ML estimates for possibly hypothetical materials:

crystal & symmetry & case & method & remark & result \\
\hline
Ta12CsSi3S6Se6 & P-62m & - & ML-r²SCAN & - & ΔEf -1.04 eV/atom \\
La5YIr3 & Cm & - & ML-r²SCAN & - & estimated energy gap 0.00 eV \\
Y2N & P4_2/n & (211) face & ML-r²SCAN & - & electron work function 2.83 eV \\
Ba0.5Sr0.5HfO3–Y0.5Bi0.5ScO3 heterointerface on a (001) SrTiO3 substrate & - & - & an ML model of a dielectric-dependent hybrid with spin–orbit coupling & this method failed a lab check & VBO (Ba0.5Sr0.5HfO3 relative to Y0.5Bi0.5ScO3) -1.46 eV \\
BaGe4Cu & P-6m2 & (11-20) surface & ML-r²SCAN & - & electron work function 3.64 eV \\
Y3Ga5O12 & Ia-3d & Lu on Y's site & ML-HSE06 & further charges may be stable & ε(0/-1) − Ev 5.57 eV \\
YCeNa2Se4 & P2/m & - & ML-r2SCAN+rVV10 & - & bulk modulus 43.2 GPa \\
BaF2(111)/KBr(100) stack & - & - & ML-r2SCAN+rVV10 with HSE06 band edges & - & VBO (BaF2 relative to KBr) -2.46 eV \\
KBaHfTaO6 & P4/nmm & - & ML-r²SCAN & - & bulk modulus 183 GPa \\
a-Ge21Sb15Se64 & - & - & ML-r2SCAN+D3 & a learned potential made the glass & formation energy -0.19 eV/atom \\
HfOs on a diamond(111) substrate & - & - & ML-r2SCAN with HSE06 band edges & this method failed a lab check & barrier height ΦBn 4.24 eV \\
K2HgO2(001)/ScAl3N4(010) [wurtzite (11-20)] stack & - & - & ML-r2SCAN+rVV10 with HSE06 band edges & - & VBO (K2HgO2 relative to ScAl3N4) -0.80 eV \\
a-Si0.88Y0.07Mg0.05O1.369N0.364 & - & - & ML-r2SCAN+rVV10 & a learned potential made the glass & tensile modulus 101 GPa \\
InGaAs (31.25% In)–InGaAs (43.75% In) heterointerface on a (001) GaAs substrate & - & - & ML-HSE06 with spin–orbit coupling & this method failed a lab check & VBO (In0.3125Ga0.6875As relative to In0.4375Ga0.5625As) -0.03 eV \\
KTaO3–K0.5Ag0.5SbO3 heterointerface on a (001) BiSc0.75Lu0.25O3 substrate & - & - & an ML model of a dielectric-dependent hybrid with spin–orbit coupling & this method failed a lab check & CBO (K0.5Ag0.5SbO3 relative to KTaO3) -2.08 eV \\
Mo49MgC21 & Pmmn & - & ML-r²SCAN & - & average linear thermal expansivity at room temperature 5.5 ppm/K \\
CdSc3O & Pm-3m & - & ML-r²SCAN & - & bulk resistivity at room temperature 22.3 μΩ-cm \\
AgV7Al4 & P-3m1 & - & ML-r²SCAN & - & bulk modulus 123 GPa \\
Rb7Ta8Br31O8 & P1 & at 300 K & ML-r2SCAN+rVV10 & - & lattice thermal conductivity κ_pure of isotopically pure material 0.41 W/mK \\
MoTi3Li2N2 & C2 & - & ML-GGA-PBEsol & - & estimated energy gap 0.00 eV \\
NaBO2 (sodium metaborate) & R-3m & - & ML-HSE06, on the structure from r2SCAN & - & HSE06 electronic dielectric constant 2.25 \\
Fm-3m Rh(100) on Pm-3m KMgF3(100) & - & - & ML-r2SCAN+rVV10 & this method failed a lab check & separation work 0.71 J m-2 \\
Ni2Ge (dinickel germanide) & Pnma & - & ML-HSE06 & - & estimated energy gap 0.00 eV \\
RbY20Zn7 & Pm & - & ML-r²SCAN & - & average linear thermal expansivity at room temperature 11.6 ppm/K \\
TaTe2 bilayer & - & - & ML-r2SCAN+rVV10 & this method failed a lab check & interfacial work of separation 0.413 J m-2 \\
Y2SrS4 & R-3m & - & ML-HSE06 & - & estimated energy gap 2.96 eV \\
Zn2CuS2Br & P3m1 & - & ML-r²SCAN & - & ΔEf -0.75 eV/atom \\
Ir10Al15Y20Sr3Ba2 & C2 & - & ML-r²SCAN & - & estimated energy gap 0.00 eV \\
Ag3KSi2O6 & P6_322 & - & ML-HSE06 & - & estimated energy gap 2.56 eV \\
MnCuCl3 & Pnma & - & ML-HSE06 & - & estimated energy gap 3.83 eV \\
CaScGa2 & P4/mmm & - & ML-r²SCAN & - & G 35.8 GPa \\
NaAuC2 & P4/mmm & (112) surface & ML-r²SCAN & - & ionization potential 4.79 eV \\